Surrogate-model predictions

Crystal  Method  Remark  Work of separation [J/m²]
Sn(110)/SrMg2Bi2(0001)  ML-r²SCAN+rVV10  this method failed a lab check: work of separation  0.73
Sr(001)/CoSi2(110) (fluorite structure) interface  ML-r²SCAN+rVV10  this method has passed no lab check, and failed one on pairs that react  1.88
I4/mmm In(101) on R-3m Pt2Te3(0001)  ML-r²SCAN+rVV10  -  0.57
Pt(111)/YAlO3(010) (orthorhombic perovskite structure) interface  ML-r²SCAN+rVV10  this method failed a lab check: a work of adhesion's change between two substrates  1.98
trigonal Si3N4(10-10)/SrGa4O7(001)  ML-r²SCAN+rVV10  -  2.16
ThIr5(0001)/PdCu3(110)  ML-r²SCAN+rVV10  -  4.11
Ni3C(01-12)/zinc-blende BN(111)A  ML-r²SCAN+rVV10  this method failed a lab check: work of separation  3.16
K(100)/TaSi2(10-11)  ML-r²SCAN+rVV10  -  1.12
Tb(0001)/NbC(100)  ML-r²SCAN+rVV10  -  2.84
Im-3m W(111) on I4/mcm Ir3Si(001)  ML-r²SCAN+rVV10  -  5.98
Co2FeAl(110)/Ta2Se3(10-1)  ML-r²SCAN+rVV10  -  1.44
Rb2O(111)/FeP2(010)  ML-r²SCAN+rVV10  -  0.53